Estimated by a model fitted to DFT

{"compound": "silicon carbide", "space_group": "P63mc", "system": "V_Si-mediated Zr_Si diffusion, 4H, q = +1", "method": "ML-DFT-r2SCAN", "migration barrier [eV]": 5.02}
{"compound": "monoclinic hafnium oxide", "space_group": "P21/c", "system": "Si_Hf–K_i", "method": "ML-DFT-HSE06", "association energy (energy cost of separating the pair) for Fermi level in the middle of the gap [eV]": 0.9}
{"compound": "2H-aluminum nitride", "system": "Mn_Al–Mn_Al", "method": "ML-predicted DFT-HSE06", "remark": "shallow levels aren't counted", "acceptor level (0/-1) below E_c [eV]": 3.23}
{"compound": "alpha-gallium nitride", "system": "H_i–Li_i", "method": "estimated DFT-HSE06", "remark": "shallow levels aren't counted", "transition level (+2/0) above E_v [eV]": 2.21}
{"compound": "Al2O3", "space_group": "C2/m", "system": "Re migration by the interstitial mechanism, θ-phase, charge 0", "method": "ML-DFT-r2SCAN", "migration barrier [eV]": 0.5}
{"compound": "monoclinic zirconia", "space_group": "P21/c", "system": "N_i–O_i", "method": "ML-DFT-HSE06", "remark": "shallow levels aren't counted", "double donor level (+2/+1) above E_v [eV]": 1.63}
{"compound": "zinc-blende SiGe", "system": "Bi_Ge–Y_Ge, compositionally ordered alloy", "method": "ML-predicted DFT-HSE06", "remark": "shallow levels aren't counted", "donor level (+1/0) below E_c [eV]": 1.08}
{"compound": "beta-Si3N4", "space_group": "P63/m", "system": "Fe on Si's site next to interstitial C", "method": "surrogate DFT-HSE06", "remark": "shallow levels aren't counted", "double acceptor level (-1/-2) above E_v [eV]": 3.81}
{"compound": "beta-gallium oxide", "system": "In_Ga–Cu_i", "method": "surrogate DFT-HSE06", "remark": "shallow levels aren't counted", "transition level (+1/-1) above E_v [eV]": 4.05}
{"compound": "cubic yttrium oxide", "space_group": "Ia-3", "system": "Be_Y–Si_Y", "method": "ML-DFT-HSE06", "association energy (energy cost of separating the pair) for (Be_Y–Si_Y)•• from Be_Y• + Si_Y• [eV]": 1.15}
{"compound": "diamond-cubic germanium", "system": "Cl_Ge–Si_Ge", "method": "surrogate DFT-HSE06", "association energy (energy cost of separating the pair) for (Cl_Ge–Si_Ge)′ from Cl_Ge′ + Si_Ge× [eV]": 0.26}
{"compound": "α-quartz silica", "space_group": "P3221", "system": "Cu_i–O_i", "method": "ML-estimated DFT-HSE06", "association energy (energy cost of separating the pair) for (Cu_i–O_i)• from Cu_i• + O_i× [eV]": 1.15}